* Ga2O3 in contact with GaP: ML-r²SCAN with hybrid band edges (remark: a learned potential made the glass; this method failed a lab check) electron barrier -0.52 eV
* AlSbO4 in contact with InGaAs2: ML-r²SCAN with hybrid band edges (remark: a learned potential made the glass; this method failed a lab check) electron barrier 0.97 eV
* Hf0.6B0.4O1.8 in contact with GaN: ML-r²SCAN with hybrid band edges (remark: a learned potential made the glass; this method failed a lab check) electron barrier 2.59 eV
* P2O5 in contact with SiGe3: ML-r²SCAN with hybrid band edges (remark: a learned potential made the glass; this method failed a lab check) electron barrier 4.21 eV